# Output of a DFT surrogate for materials that may not exist (not simulated directly)

When Fm-3m K2Te(110) on F-43m InP(111)B is calculated with ML-r2SCAN+rVV10 with HSE06 band edges, the valence offset (film less substrate) is -0.53 eV.
We ran ML-r2SCAN+rVV10 with HSE06 band edges on a Ge (110)/InP (100) heterostructure, fit 2 and found that its valence offset (film less substrate) is 0.91 eV.
We ran ML-r2SCAN+rVV10 with HSE06 band edges on C2/c Li3TaO4(001) on P63mc BeO(10-10) and found that its valence offset (film less substrate) is 0.07 eV.
When a RbBr (110)/hexagonal ZnS (0001)A [4H polytype] heterostructure is calculated with ML-r2SCAN+rVV10 with HSE06 band edges, the valence offset (film less substrate) is -0.93 eV.
When a PbClF (001)/InP (110) heterostructure is calculated with ML-r2SCAN+rVV10 with HSE06 band edges, the valence offset (film less substrate) is -2.52 eV.
We ran ML-r2SCAN+rVV10 with HSE06 band edges on a Be2C (111)/SiO2 (101) [I-42d] heterostructure and found that its valence offset (film less substrate) is 4.56 eV.
We ran ML-r2SCAN+rVV10 with HSE06 band edges on a perovskite CaSnO3 (001)/YCuO2 (11-20) heterostructure and found that its valence offset (film less substrate) is -2.15 eV.
When a BeF2 (10-11)/ZnTe (110) heterostructure is calculated with ML-r2SCAN+rVV10 with HSE06 band edges, the valence offset (film less substrate) is -6.64 eV.
When a KF (100)/YF3 (010) heterostructure is calculated with ML-r2SCAN+rVV10 with HSE06 band edges, the valence offset (film less substrate) is 1.14 eV.
When an InNbO4 (010)/CuAlS2 (101) heterostructure is calculated with ML-r2SCAN+rVV10 with HSE06 band edges, the valence offset (film less substrate) is -2.62 eV.
When a RuSb2 (101)/Ag2GeS3 (100) heterostructure is calculated with ML-r2SCAN+rVV10 with HSE06 band edges, the valence offset (film less substrate) is 0.97 eV.
We ran ML-r2SCAN+rVV10 with HSE06 band edges on a Si3Ge (112) [diamond structure (110)]/BaWO4 (001) heterostructure and found that its valence offset (film less substrate) is 4.69 eV.
When Pnma SrCaSn(100) on Pm-3m SrTiO3(110) is calculated with ML-r2SCAN+rVV10 with HSE06 band edges, the valence offset (film less substrate) is 3.27 eV.
We ran ML-r2SCAN+rVV10 with HSE06 band edges on a Tl2BeF4 (001)/NiBr2 (0001) heterostructure and found that its valence offset (film less substrate) is 0.29 eV.
We ran ML-r2SCAN+rVV10 with HSE06 band edges on R-3m CuRhO2(10-14) on Pn-3m Ag2O(110) and found that its valence offset (film less substrate) is -0.11 eV.
When Fd-3m ZnGa2O4(100) on I4/mcm RbN3(001) is calculated with ML-r2SCAN+rVV10 with HSE06 band edges, the valence offset (film less substrate) is -1.62 eV.
When C2/m ZnV2O6(001) on Cmc21 Si2N2O(110) is calculated with ML-r2SCAN+rVV10 with HSE06 band edges, the valence offset (film less substrate) is -0.97 eV.
We ran ML-r2SCAN+rVV10 with HSE06 band edges on a tetragonal ZrO2 (101)/monoclinic Ga2O3 (100) heterostructure and found that its valence offset (film less substrate) is -0.25 eV.
We ran ML-r2SCAN+rVV10 with HSE06 band edges on a Ca3VN3 (100)/Sr3BiN (100) heterostructure and found that its valence offset (film less substrate) is -0.71 eV.
We ran ML-r2SCAN+rVV10 with HSE06 band edges on a Cs2S (001)/RbSmO2 (10-11) heterostructure (remark: 4f levels left out) and found that its valence offset (film less substrate) is 1.54 eV.
We ran ML-r2SCAN+rVV10 with HSE06 band edges on R-3c AlF3(0001) on P3221 SiO2(10-10) and found that its valence offset (film less substrate) is -2.37 eV.
We ran ML-r2SCAN+rVV10 with HSE06 band edges on a TiS3 (001)/Ag2BaSnSe4 (100) heterostructure and found that its valence offset (film less substrate) is -0.77 eV.
When Cmcm CsCuO(110) on Pnma GeSe(100) is calculated with ML-r2SCAN+rVV10 with HSE06 band edges, the valence offset (film less substrate) is 0.81 eV.
We ran ML-r2SCAN+rVV10 with HSE06 band edges on a Th3Sb4 (110)/hexagonal MoTe2 (0001) heterostructure, fit 2 and found that its valence offset (film less substrate) is 0.57 eV.